* HgSiO$_{3}$ (Pnma, no. 62), carriers: electrons: ML-HSE06 with spin-orbit coupling where it matters, over all directions CBM effective mass 0.37 m0
* bilayer HfZrS6: ML-r2SCAN+rVV10 (remark: this method failed a lab check) energy per unit area required to separate the layers 0.325 J m⁻²
* hafnium oxide HfO$_{2}$ (Fdd2, no. 43), oxygen vacancy defect, in the growth environment that most promotes this defect: ML-r2SCAN with HSE06 band edges (remark: further charges may be stable) formation energy ΔE$_{f}$ with the Fermi level at the center of the bandgap -0.85 eV
* SrMg2Bi2 (P-3m1), O on Bi's site: ML-r2SCAN+rVV10 with HSE06 band edges (remark: further charges may be stable) charge-state transition level (+1/0) referenced to the VBM 0.57 eV